Zn5Cd5Ag2Au8 (Cm)
functional: ML-r²SCAN
least unscreened plasma energy over polarisations: 6.38 eV

GaInTe4 (C2/m)
functional: ML-r²SCAN+rVV10
least unscreened plasma energy over polarisations: 1.42 eV

Sc5SnTeAs4P (P63/mmc)
functional: ML-r²SCAN
least unscreened plasma energy over polarisations: 1.26 eV

BaPtAuAl5 (Imm2)
functional: ML-r²SCAN
least unscreened plasma energy over polarisations: 4.35 eV

Ti3ScMn2 (P4/mmm)
functional: ML-r²SCAN
least unscreened plasma energy over polarisations: 2.23 eV

Ho2ScMgC (P4/mmm)
functional: ML-r²SCAN
least unscreened plasma energy over polarisations: 2.14 eV

Mg4Ag2Au (R-3m)
functional: ML-r²SCAN
least unscreened plasma energy over polarisations: 5.42 eV

LaMn2C2 (I4/mmm)
functional: ML-r²SCAN
least unscreened plasma energy over polarisations: 2.92 eV